Q: What does ML-r2SCAN+rVV10 with HSE06 band edges give for Pm-3m NdCd(100) on I4mm BaSrTi2O6(110) [perovskite (100)] (remark: this method failed a lab check; 4f levels left out)?
A: The n-type Schottky barrier height is 0.01 eV.

Q: What does ML-r2SCAN+rVV10 with HSE06 band edges give for the hexagonal TaB₂(10-12)/tetragonal SrO₂(001) interface (remark: this method failed a lab check)?
A: The n-type Schottky barrier height is 3.23 eV.

Task: estimate the ML-r2SCAN+rVV10 with HSE06 band edges result for the monoclinic CuAl(11-2)/cubic ZnS(110) interface (remark: this method failed a lab check).
Answer: n-type Schottky barrier height 1.35 eV

Task: estimate the ML-r2SCAN+rVV10 with HSE06 band edges result for the rhombohedral Ti₂O₃(0001)/hexagonal K₃As(10-10) interface, fit 2 (remark: this method failed a lab check).
Answer: n-type Schottky barrier height -0.20 eV

Q: What does ML-r2SCAN+rVV10 with HSE06 band edges give for the tetragonal NbAs(101)/monoclinic AlGa₃N₄(010) [wurtzite (11-20)] interface (remark: this method failed a lab check)?
A: The n-type Schottky barrier height is 1.35 eV.

Q: What does ML-r2SCAN+rVV10 with HSE06 band edges give for the hexagonal V₂AlC(0001)/tetragonal MgSb₂O₆(001) interface (remark: this method failed a lab check)?
A: The n-type Schottky barrier height is 0.14 eV.

Task: estimate the ML-r2SCAN+rVV10 with HSE06 band edges result for the tetragonal TiAl₃(101)/tetragonal GeO₂(101) interface (remark: this method failed a lab check).
Answer: n-type Schottky barrier height 0.26 eV

Q: What does ML-r2SCAN+rVV10 with HSE06 band edges give for the trigonal Ni₂In₃(01-11)/cubic InAs(110) interface (remark: this method failed a lab check)?
A: The n-type Schottky barrier height is -0.29 eV.